Rough figures, taken from calculations and perturbed at random

At the approximate hybrid DFT (HSE06) level, the Ca_Al–Mg_Al pair in wurtzite AlN shows a binding energy for Ca_Al⁻¹ + Mg_Al⁻¹ ⇌ (Ca_Al–Mg_Al)⁻² (> 0 is attractive) of -0.5 eV.

At the approximate hybrid DFT (HSE06) level, the Ge_Ga–Zr_Ga pair in monoclinic Ga2O3 shows a binding energy for EF = Ev + Eg/2 (> 0 is attractive) of -0.16 eV.

According to approximate hybrid DFT (HSE06), the Ta_Hf–Y_Hf pair in monoclinic HfO2 in P2_1/c has a binding energy for EF = Ev + Eg/2 (> 0 is attractive) of 0.36 eV.

According to approximate hybrid DFT (HSE06), the N_P–Sn_In pair in ZB InP has a binding energy for neutral pair from neutral constituents (> 0 is attractive) of -0.26 eV.

At the approximate hybrid DFT (HSE06) level, the N_O–N_O pair in HfZrO4 in Pc (modeled as an ordered alloy) (remark: N_O–N_O(+4) may not be converged) shows a binding energy for N_O⁺² + N_O⁺² ⇌ (N_O–N_O)⁺⁴ (> 0 is attractive) of 2.65 eV.

At the approximate hybrid DFT (HSE06) level, the Al_Si–Si_C pair in 4H-SiC in P6_3mc shows a binding energy for Al_Si⁻¹ + Si_C⁰ ⇌ (Al_Si–Si_C)⁻¹ (> 0 is attractive) of -0.52 eV.

At the approximate hybrid DFT (HSE06) level, the F_O–F_O pair in zircon-type ZrSiO4 (remark: F_O–F_O(0) has rearranged away from the named sites; the host may rearrange around F_O–F_O(0)) shows a binding energy for neutral pair from neutral constituents (> 0 is attractive) of 1.9 eV.

At the approximate hybrid DFT (HSE06) level, Ga on Mg's site next to Ti on Mg's site in MgO in Fm-3m shows a binding energy for neutral pair from neutral constituents (> 0 is attractive) of 0.53 eV.

At the approximate hybrid DFT (HSE06) level, Sn on Si's site next to interstitial Si in diamond cubic Si in Fd-3m shows a binding energy for Sn_Si⁰ + Si_i⁺² ⇌ (Sn_Si–Si_i)⁺² (> 0 is attractive) of 0.07 eV.

At the approximate hybrid DFT (HSE06) level, the Al_Si–B_Si pair in zircon-type HfSiO4 (remark: Al_Si–B_Si can rearrange into a lower defect) shows a binding energy for neutral pair from neutral constituents (> 0 is attractive) of 0.81 eV.

At the approximate hybrid DFT (HSE06) level, B on Ge's site next to interstitial H in zinc-blende SiGe in F-43m (an ordered alloy) shows a binding energy for B_Ge⁻¹ + H_i⁻¹ ⇌ (B_Ge–H_i)⁻² (> 0 is attractive) of 0.27 eV.

According to approximate hybrid DFT (HSE06), the In_Ge–Li_i pair in diamond-cubic Ge has a binding energy for neutral pair from neutral constituents (> 0 is attractive) of 0.48 eV.

At the approximate hybrid DFT (HSE06) level, the Cl_O–Na_Cu pair in cuprite Cu2O (remark: Cl_O–Na_Cu(-1) has rearranged away from the named sites; the host may rearrange around Cl_O(-1)) shows a binding energy for n-type limit, EF = Ec (> 0 is attractive) of 0.17 eV.

According to approximate hybrid DFT (HSE06), Ga on As's site next to Si on As's site in zinc-blende GaAs in F-43m has a binding energy for neutral pair from neutral constituents (> 0 is attractive) of 0.8 eV.

According to approximate hybrid DFT (HSE06), the O_N–P_Si pair in beta-Si3N4 in P6_3/m (remark: some electrons of O_N–P_Si(-4) may be the host's own; O_N–P_Si(-4) may not be converged; the host may rearrange around O_N(-1); some electrons of P_Si(-3) may be the host's own) has a binding energy for O_N⁻¹ + P_Si⁻³ ⇌ (O_N–P_Si)⁻⁴ (> 0 is attractive) of 0.95 eV.

At the approximate hybrid DFT (HSE06) level, the Al_Zn–V_S pair in zinc blende ZnS in F-43m shows a binding energy for Al_Zn⁺¹ + V_S⁺² ⇌ (Al_Zn–V_S)⁺³ (> 0 is attractive) of -1.89 eV.

According to approximate hybrid DFT (HSE06), the Be_B–O_N pair in hexagonal BN has a binding energy for Be_B⁻¹ + O_N⁺¹ ⇌ (Be_B–O_N)⁰ (> 0 is attractive) of 2.3 eV.

At the approximate hybrid DFT (HSE06) level, Al on Zn's site next to Sn on Ga's site in InGaZnO4 in P2/m (an ordered alloy) shows a binding energy for Al_Zn⁺¹ + Sn_Ga⁺¹ ⇌ (Al_Zn–Sn_Ga)⁺² (> 0 is attractive) of -0.37 eV.

According to approximate hybrid DFT (HSE06), the C_N–Mn_Ga pair in wurtzite GaN has a binding energy for C_N⁻¹ + Mn_Ga⁻¹ ⇌ (C_N–Mn_Ga)⁻² (> 0 is attractive) of -1.04 eV.

According to approximate hybrid DFT (HSE06), the Be_Ga–V_Sb pair in zinc blende GaSb (remark: v_Sb can rearrange into a lower defect) has a binding energy for Be_Ga⁻¹ + V_Sb⁺¹ + 2 h⁺ ⇌ (Be_Ga–V_Sb)⁺² (> 0 is attractive) of -0.07 eV.

At the approximate hybrid DFT (HSE06) level, the C_O–Ti_Zr pair in monoclinic ZrO2 (remark: the host may rearrange around C_O–Ti_Zr(+6); C_O–Ti_Zr(+6) may not be converged; C_O(+6) may not be converged) shows a binding energy for C_O⁺⁶ + Ti_Zr⁰ ⇌ (C_O–Ti_Zr)⁺⁶ (> 0 is attractive) of 1.01 eV.

At the approximate hybrid DFT (HSE06) level, the Ge_C–S_C pair in diamond (C) shows a binding energy for Ge_C⁰ + S_C⁺¹ ⇌ (Ge_C–S_C)⁺¹ (> 0 is attractive) of -0.68 eV.

According to approximate hybrid DFT (HSE06), the Zr_La–V_O pair in hexagonal La2O3 in P-3m1 has a binding energy for EF = Ev + Eg/2 (> 0 is attractive) of 0.77 eV.

According to approximate hybrid DFT (HSE06), the Al_Zn–H_i pair in wurtzite ZnO has a binding energy for Al_Zn⁺¹ + H_i⁺¹ ⇌ (Al_Zn–H_i)⁺² (> 0 is attractive) of -0.25 eV.

At the approximate hybrid DFT (HSE06) level, the Si_In–F_i pair in c-In2O3 (remark: the host may rearrange around Si_In–F_i(+1); Si_In–F_i can rearrange into a lower defect; F_i can rearrange into a lower defect) shows a binding energy for Si_In⁺¹ + F_i⁰ ⇌ (Si_In–F_i)⁺¹ (> 0 is attractive) of 1 eV.

At the approximate hybrid DFT (HSE06) level, the B_Si–C_Si pair in alpha-quartz SiO2 in P3_221 shows a binding energy for B_Si⁰ + C_Si⁰ ⇌ (B_Si–C_Si)⁰ (> 0 is attractive) of 1.1 eV.

At the approximate hybrid DFT (HSE06) level, the C_O–V_O pair in α-Al2O3 in R-3c (remark: C_O–v_O(+5) can rearrange into a lower defect; C_O–v_O(+5) may not be converged) shows a binding energy for C_O⁺³ + V_O⁺² ⇌ (C_O–V_O)⁺⁵ (> 0 is attractive) of -1.44 eV.

According to approximate hybrid DFT (HSE06), the N_O–H_i pair in tetragonal SnO has a binding energy for neutral pair from neutral constituents (> 0 is attractive) of 1.45 eV.

At the approximate hybrid DFT (HSE06) level, the In_Cd–V_Cd pair in sphalerite-type CdTe shows a binding energy for neutral pair from neutral constituents (> 0 is attractive) of 1.3 eV.

At the approximate hybrid DFT (HSE06) level, the V_Ga–H_i pair in 3C-GaP (remark: v_Ga can rearrange into a lower defect) shows a binding energy for neutral pair from neutral constituents (> 0 is attractive) of 2.9 eV.

According to approximate hybrid DFT (HSE06), C on S's site next to Re on Mo's site in 2H-MoS2 in P63/mmc (remark: the donor level of Re_Mo is probably too deep) has a binding energy for C_S⁻¹ + Re_Mo⁺¹ ⇌ (C_S–Re_Mo)⁰ (> 0 is attractive) of 1.48 eV.